ML estimates for materials that may not exist.

amorphous Zr0.85B0.15OxNy (N/(N+O) = 0.22) by ML-r²SCAN (remark: a learned potential made the glass) → static dielectric constant ε0 24